The (331) surface of Cs3As (Fm-3m) was studied in ML-r2SCAN+rVV10, where its surface energy σ equals 0.26 J m-2.